ML-r2SCAN+rVV10 predicts that KYSiS4 (P212121) has an average phonon frequency of 231 cm⁻¹.